Surrogate-model predictions

InGaZnO4 (space group P2/m), nearest-neighbor pair of substitutional Ta on the In sublattice and Ge at a Zn site, an ordered alloy by ML-predicted HSE06 → binding energy of the pair in charge state +2 -0.86 eV
zinc-blende GaAs, La atom occupying a Ga site next to a H_i interstitial by surrogate HSE06 → neutral-state association energy 0.36 eV